Keep in mind that the ML-estimated lattice parameter a of Cr5Si2.92Ge0.08 (space group I4/mcm) is 10.19 Angstrom. So the ML-estimated lattice constant a of P-3m1 Ce2N7 is 0.5619 nm.